Estimated by a model fitted to DFT

Crystal & Case & Method & Result \\
\hline
α-quartz SiO2 & C interstitial, q = -2 & estimated r2SCAN & migration barrier 1.73 eV \\
silicon & Co_i defect paired with an interstitial Mn atom at nearest-neighbour distance & ML-HSE06 & stabilization energy of the pair in Co_i(0) + Mn_i(0) → Co_i–Mn_i(0) 0.75 eV \\